Machine-learning estimates, not calculations

polar orthorhombic HfO2, Ti_Hf-Na_i complex
functional: ML-HSE06
reaction energy gain for Ti_Hf(-2) + Na_i(-1) → Ti_Hf–Na_i(-3): 0.14 eV

theta-Al2O3 in C2/m, Cu on Al's site next to interstitial vanadium (V, which isn't a vacancy)
functional: surrogate HSE
remark: shallow levels aren't counted
ε(+1/0) − Ev: 2.51 eV

4H-SiC, Cr_C substitution paired with Ge replacing a C atom
functional: ML-predicted HSE06
binding energy for Cr_C(-1) + Ge_C(0) → Cr_C–Ge_C(-1): 0.01 eV